ML-DFT (r2SCAN) gives CaSb2SiP (space group I4mm) a 33 component of the elastic stiffness tensor in Voigt notation of 88 GPa.
ML-DFT (r2SCAN) predicts that CaLaPt6 (space group P4/mmm, #123) has a 33 component of the elastic stiffness tensor in Voigt notation of 220 GPa.
ML-r²SCAN+rVV10 predicts that Bi3As (space group R3m, #160) has a 33 component of the elastic stiffness tensor in Voigt notation of 47 GPa.
ML-DFT (r2SCAN) gives Zr3PdMg4 (space group P4/mmm, #123) a 33 component of the elastic stiffness tensor in Voigt notation of 91 GPa.
ML-DFT (r2SCAN) predicts that BaCaZnF6 (space group P-31c) has a 33 component of the elastic stiffness tensor in Voigt notation of 62 GPa.
ML-DFT (r2SCAN) predicts that YAu3Si2 (space group C2/m, #12) has a 33 component of the elastic stiffness tensor in Voigt notation of 166 GPa.
ML-DFT (r2SCAN) predicts that Rb7NbO6 (space group R3, #146) has a 33 component of the elastic stiffness tensor in Voigt notation of 51 GPa.
ML-DFT (r2SCAN) predicts that Dy2TeO6 (space group P212121, #19) has a 33 component of the elastic stiffness tensor in Voigt notation of 233 GPa.
ML-DFT (r2SCAN) predicts that Al2Y3Ge2 (space group C2/m) has a 33 component of the elastic stiffness tensor in Voigt notation of 147 GPa.
ML-DFT (r2SCAN) predicts that Mg3Pd3Al (space group R-3m, #166) has a 33 component of the elastic stiffness tensor in Voigt notation of 159 GPa.
ML-DFT (r2SCAN) predicts that Sc3ZrTi (space group Amm2, #38) has a 33 component of the elastic stiffness tensor in Voigt notation of 121 GPa.
ML-r²SCAN+rVV10 predicts that In2GeTe2Se2 (space group P21/m) has a 33 component of the elastic stiffness tensor in Voigt notation of 43 GPa.